crystal, symmetry, system, functional, remark, result
(301) Co5Sc4 surface, I4/mmm, -, ML-DFT-r2SCAN, -, ΔE_H* (r2SCAN) -1.1 eV
Zn2SiGeAs4, I-4, (211) surface, ML-DFT-r2SCAN, -, surface energy γ 0.8 J m⁻²
Ti3Pd5 on an InGaP2 (110) substrate, -, -, ML-DFT-r2SCAN, -, interfacial energy 0.1 J m⁻²
interface between Be3Hf and a-SiO2, -, -, ML-DFT-r2SCAN, a learned potential made the glass, rigid work of separation 2.6 J m⁻²
Sr3MnNb2O9, P-1, -, ML-r2SCAN+U, -, shear modulus 68 GPa
Mg2PbSiP4, I-4, point defect H_i, ML-DD-RSH-CAM, further charges may be stable, (+/0) donor level above the valence band 1.5 eV
Ta2VRh, Fm-3m, (110) surface, ML-DFT-r2SCAN, -, surface energy γ 2.7 J m⁻²
BeS (111)B with a NaI (110) overlayer, -, -, ML-r2SCAN+rVV10, this method failed a lab check, interface separation energy 0.4 J m⁻²
Cd2BeSe3, Cmc21, -, ML-r2SCAN+rVV10, -, bulk modulus B0 62 GPa
MgY on a Ge (001) substrate, -, -, ML-DFT-r2SCAN, -, interfacial energy -1.8 J m⁻²
BaSrTa3Sb3O13, P-1, -, ML-DFT-HSE06, -, electronic part of the relative permittivity (εel) 5.0
Nd2Fe2O3S2, I4/mmm, -, ML-DFT-r2SCAN, -, enthalpy of formation -2.3 eV/atom
Mg2Fe3In, R-3m, -, ML-DFT-r2SCAN, -, enthalpy of formation 0.1 eV/atom
amorphous Nb68Ta32 oxide, -, -, ML-r2SCAN+rVV10, a learned potential made the glass, ρ 5.1 g/cm³
MgCl2 (0001)/Cu3NbSe4 (100) heterojunction, -, -, ML-r2SCAN+rVV10 with HSE06 band edges, -, valence band offset (MgCl2 relative to Cu3NbSe4) -4.2 eV
Ti2Mn2Cr, C2/m, -, ML-DFT-r2SCAN, -, bulk modulus B0 91 GPa